Learned estimates of DFT results for known or invented materials (not calculations):

formula & space group & functional & remark & top optical phonon [cm⁻¹] \\
\hline
BaGe(PO4)2 & C2/m & ML-r2SCAN+U & without LO-TO splitting & 1203 \\